Estimates, from a fitted model

For each compound: ML-estimated enthalpy of formation from the elements [eV/atom]; ML-estimated volume per atom [Å³]
RbUVO6: -2.84 17.13
Bi2UO2: -1.94 21.0
PoBr6 (P-3m1): -0.41 35.8
U0.6Ti2.4O6: -3.37 11.40
Tb3Po2Cl13: -1.81 28.5